Rough figures, taken from calculations and perturbed at random.

The table lists the approximate r2SCAN+rVV10 with HSE06 band edges conduction-band edge of Mo₀.₇₅W₀.₂₅S₂ above that of HfS₂ for Mo0.75W0.25S2 on HfS2 as about 0.99 eV.
Approximate r2SCAN+rVV10 work of interfacial separation for P-3m1 Ti2O(10-10) on Imm2 SrSi6N8(100) (remark: this method failed a lab check: work of separation): about 4.19 J/m^2.
Property: upper bound on the 3D migration barrier; system: arsenic-vacancy-assisted migration of arsenic-site selenium in ordered zinc-blende InGaAs₂ (P-4m2, No. 115, doubly positive) (remark: The guest and the vacancy have formal charges of one sign, so they may repel, and be kept together only by the definition); approximate r2SCAN meta-GGA value: about 2.7 eV.
The approximate r2SCAN meta-GGA metastable (−2/−1) thermodynamic transition level above the valence band edge for a pair made of substitutional scandium on the hafnium site and substitutional tantalum on the hafnium site in HZO (Pc, No. 7, an ordered alloy) is 4.4 eV.
Note that the approximate r2SCAN+rVV10 with HSE06 band edges n-type SBH for the Ti-terminated CaTiO₃(010) (orthorhombic perovskite structure)–Ir(111) interface is about 1.51 eV.
Within the approximate r2SCAN meta-GGA approximation, the interface segregation energy with respect to a bulk-like site in In₀.₅Ga₀.₅P for the Sn-on-Ga or Sn-on-In substitutional defect at the interface of In₀.₅Ga₀.₅P on (001) GaAs (0.78×10¹⁴ per cm²) takes the value about -0.1 eV.
Note on Mg substituting for Ge or Si at the Si/Si₀.₇₅Ge₀.₂₅(001) interface (0.83×10¹⁴ per cm²) (remark: the alloy is an ordered stand-in): interface segregation energy with respect to a bulk-like site in Si₀.₇₅Ge₀.₂₅ with approximate r2SCAN meta-GGA is 0.0 eV.
Going by approximate r2SCAN+rVV10 with HSE06 band edges, the conduction-band edge of Mo₀.₅W₀.₅Te₂ above that of PtSTe for a vertical W₀.₅Mo₀.₅Te₂/PtSTe heterostructure of monolayers should be about 0.7 eV.
